A fitted model's guesses (not first-principles results)

Compound; Symmetry; System; Method; Specific surface energy [J m⁻²]
Sc6GeS5; C2/m; (10-1) surface; ML-DFT (PBEsol); 0.72
(111) Zn₂Ag surface; P2/m, No. 10; -; ML-DFT (r2SCAN); 0.86
Ca7Zn16GeS24; Pm; (11-1) surface; ML-DFT (r2SCAN); 0.50
(010) Au₂Ti₃Sc surface; Amm2, No. 38; -; ML-DFT (r2SCAN); 1.74
(101̄1) InHf₆N surface; R3̄, No. 148; -; ML-r2SCAN+rVV10; 2.13
(201) Ga₇Cu₈SbO₁₆ surface; C2/m, No. 12; -; ML-DFT (r2SCAN); 0.68
(0001) Al₉Rh₂₅ surface; P3̄, No. 147; -; ML-DFT (r2SCAN); 2.11
(001) Al₈Co₄Sc surface; I4/mmm, No. 139; -; ML-DFT (r2SCAN); 1.95